Predictions of a model fitted to DFT for real and hypothetical materials (not calculations):

We ran ML-HSE06 + spin-orbit coupling on In0.5625Ga0.4375As0.125P0.875/In0.25Al0.6875Ga0.0625As0.875P0.125 on GaAs(001) (remark: this method failed a lab check) and found that its valence band offset Ev(first layer) − Ev(second layer) is -0.02 eV.
We ran ML-HSE06 + spin-orbit coupling on the GaAs0.6875P0.3125/Al0.0625Ga0.9375As interface grown on GaAs(110) (remark: this method failed a lab check) and found that its valence band offset Ev(first layer) − Ev(second layer) is -0.06 eV.
When In0.875Ga0.125As/In0.875Ga0.125As0.5P0.5 on InP(001) is calculated with ML-HSE06 + spin-orbit coupling (remark: this method failed a lab check), the valence band offset Ev(first layer) − Ev(second layer) is 0.28 eV.
We ran ML-HSE06 + spin-orbit coupling on the Mg0.125Cd0.0625Zn0.8125O/In0.125Al0.875N interface grown on GaN(10−10) (remark: this method failed a lab check) and found that its valence band offset Ev(first layer) − Ev(second layer) is 0.42 eV.
We ran ML-HSE06 + spin-orbit coupling on the In0.375Ga0.625P/GaAs0.75Sb0.25 interface grown on GaAs(001) (remark: this method failed a lab check) and found that its valence band offset Ev(first layer) − Ev(second layer) is -0.81 eV.
When Zn0.8125Mg0.1875Se/In0.25Al0.25Ga0.5As0.0625P0.9375 on GaAs(001) is calculated with ML-HSE06 + spin-orbit coupling (remark: this method failed a lab check), the valence band offset Ev(first layer) − Ev(second layer) is -0.56 eV.
When the InP/In0.1875Al0.8125As0.6875Sb0.3125 interface grown on In0.625Al0.375As(001) is calculated with ML-HSE06 + spin-orbit coupling (remark: this method failed a lab check), the valence band offset Ev(first layer) − Ev(second layer) is -0.37 eV.
When the Al0.625Ga0.375As0.6875P0.3125/Zn0.8125Mg0.1875Se interface grown on ZnSe(110) is calculated with ML-HSE06 + spin-orbit coupling (remark: this method failed a lab check), the valence band offset Ev(first layer) − Ev(second layer) is 0.74 eV.
We ran ML-HSE06 + spin-orbit coupling on InAs/In0.375Al0.625As0.25P0.75 on InP(001) (remark: this method failed a lab check) and found that its valence band offset Ev(first layer) − Ev(second layer) is 0.59 eV.
We ran ML-HSE06 + spin-orbit coupling on In0.4375Al0.1875Ga0.375As/Al0.625Ga0.375As0.6875Sb0.3125 on InP(001) (remark: this method failed a lab check) and found that its valence band offset Ev(first layer) − Ev(second layer) is -0.14 eV.
When the InAs/In0.125Ga0.875Sb interface grown on Al0.3125Ga0.6875Sb(001) is calculated with ML-HSE06 + spin-orbit coupling (remark: this method failed a lab check), the valence band offset Ev(first layer) − Ev(second layer) is -0.59 eV.
When the In0.75Al0.25P/Al0.0625Ga0.9375As interface grown on InP(001) is calculated with ML-HSE06 + spin-orbit coupling (remark: this method failed a lab check), the valence band offset Ev(first layer) − Ev(second layer) is -0.63 eV.
We ran ML-HSE06 + spin-orbit coupling on the In0.3125Al0.4375Ga0.25P/Zn0.1875Cd0.8125S interface grown on Si0.4375Ge0.5625(001) (remark: this method failed a lab check) and found that its valence band offset Ev(first layer) − Ev(second layer) is 0.74 eV.
When the Si0.0625Ge0.9375/Si interface grown on Ge0.9375Sn0.0625(001) is calculated with ML-HSE06 + spin-orbit coupling (remark: this method failed a lab check), the valence band offset Ev(first layer) − Ev(second layer) is 0.45 eV.
We ran ML-HSE06 + spin-orbit coupling on the In0.4375Al0.25Ga0.3125P/AlP interface grown on GaAs(001) (remark: this method failed a lab check) and found that its valence band offset Ev(first layer) − Ev(second layer) is 0.27 eV.
When the Al0.5625Ga0.4375Sb/AlAs0.25Sb0.75 interface grown on GaSb(001) is calculated with ML-HSE06 + spin-orbit coupling (remark: this method failed a lab check), the valence band offset Ev(first layer) − Ev(second layer) is 0.29 eV.